ML estimates (not calculations):

Q: What does ML-r²SCAN shifted to the HSE06 gap give for Ca2 F10 Sr1 Zr1 (space group Cmcm)?
A: The birefringence at long wavelengths is 0.017.